1. Ba₂SrFeN₃ [R3̄, No. 148], (0001)-oriented surface: ML-r2SCAN+rVV10 γ_surf 0.61 J m⁻²
2. a-Al₀.₅Ta₀.₅O₁.₄₅N₀.₃₆/4H-SiC interface: ML-r2SCAN with hybrid band edges (remark: a learned potential made the glass; this method failed a lab check) electron barrier from 4H-SiC into Al₀.₅Ta₀.₅O₁.₄₅N₀.₃₆ 0.10 eV
3. tetragonal SnO₂ (110) covered by trigonal La₂O₃ (0001): ML-r2SCAN+rVV10 (remark: this method failed a lab check) work per unit area to separate the interface into two free surfaces 1.46 J m⁻²
4. Os₃Hf/a-HfO₂ interface, interfacial oxygen 2 nm⁻²: ML-DFT-r2SCAN (remark: a learned potential made the glass; this method failed a lab check) effective metal work function 4.20 eV
5. Sr₈SGa₂ [C2/m, No. 12]: ML-DFT-r2SCAN estimated energy band gap 0.00 eV
6. Ra₂YFe₂MoO₉ [C2/c, No. 15]: ML-r2SCAN+U hole eff. mass 5.2 m_0
7. Pd₃Ge [P6₃/mmc, No. 194], (101̄0)-oriented surface: ML-DFT-r2SCAN electron work function 4.74 eV
8. β-In₀.₂₅Ga₁.₇₅O₃/β-Al₀.₂₅In₀.₂₅Ga₁.₅O₃ heterostructure, coherently strained to (010)-oriented β-Al₀.₅In₀.₂₅Ga₁.₂₅O₃: an ML model of a dielectric-dependent hybrid with spin–orbit coupling (remark: this method failed a lab check) electron barrier from β-In₀.₂₅Ga₁.₇₅O₃ into β-Al₀.₂₅In₀.₂₅Ga₁.₅O₃ 0.22 eV
9. amorphous Ta₀.₄₁Si₀.₃₂La₀.₂₇O₁.₆₁N₀.₃₁: ML-DFT-HSE06 (remark: a learned potential made the glass) estimated electronic gap counting tail states 4.13 eV
10. KTa₀.₂₅Nb₀.₇₅O₃/Ba₀.₅Ca₀.₅Zr₀.₂₅Hf₀.₇₅O₃ heterostructure, coherently strained to (001)-oriented YInO₃: an ML model of a dielectric-dependent hybrid with spin–orbit coupling (remark: this method failed a lab check) electron barrier from KTa₀.₂₅Nb₀.₇₅O₃ into Ba₀.₅Ca₀.₅Zr₀.₂₅Hf₀.₇₅O₃ 2.52 eV
11. CaZrN₂ [R3̄m, No. 166], temperature: 300: ML-DFT-r2SCAN r2SCAN-BTE orientationally averaged lattice thermal conductivity at 300 K in the isotopically pure limit 12.9 W m-1 K-1
12. orthorhombic Pd₃S (001) covered by α-Ti₃SiC₂ (0001): ML-r2SCAN+rVV10 (remark: this method failed a lab check) work per unit area to separate the interface into two free surfaces 4.50 J m⁻²
13. TbPmZn₃HPd₆ [I4/mmm, No. 139]: ML-DFT-r2SCAN G-modulus 38.9 GPa
14. actinium(III) chloride (AcCl₃) [P6₃/m, No. 176], barium-on-actinium substitution (BaAc), growth conditions giving the lowest defect formation energy: ML-r2SCAN+rVV10 with HSE06 band edges (remark: further charges may be stable) E_form (E_F at midgap) -0.03 eV
15. Zr4V4Ge3Si [Pm]: ML-DFT-r2SCAN formation energy -0.73 eV per atom
16. zinc silicon diarsenide (ZnSiAs₂) [I4̄2d, No. 122], (110)-oriented surface: ML-DFT-r2SCAN E_vac − E_VBM 5.37 eV
17. AlInPS₃ [P1̄, No. 2]: ML-r2SCAN+rVV10 r2SCAN-BTE orientationally averaged lattice thermal conductivity at 300 K in the isotopically pure limit 1.95 W m-1 K-1
18. Sc₂Sb₂IrPdRh₂ [F4̄3m, No. 216]: ML-DFT-r2SCAN G-modulus 30.9 GPa
19. Nb₄N₅ contact to SiGe (100): ML-DFT-r2SCAN interface energy 1.60 J m⁻²
20. Ir(001) on B-ended MoB2(0001) (rhombohedral MoB2 structure): ML-r2SCAN+rVV10 (remark: this method failed a lab check) reversible work per unit area to separate the interface into two free surfaces 5.00 J m⁻²
21. HfVBi₂ [P4/mmm, No. 123], bismuth vacancy diffusion, path: the easiest: ML-r2SCAN on a learned potential's paths diffusion energy barrier 0.77 eV
22. Ag₂CdSiSe₃S [Cm, No. 8], nitrogen-on-selenium substitution (NSe): ML-r2SCAN+rVV10 with HSE06 band edges (remark: further charges may be stable) (0/−) charge transition level above the VBM 0.26 eV
23. amorphous Se₄₂Sb₃₁Si₁₆Te₁₁: ML-r2SCAN+D3 (remark: a learned potential made the glass) estimated E_g (without band tails) 1.48 eV
24. MgWO4 [I41/amd]: ML-DFT-r2SCAN G-modulus 31.1 GPa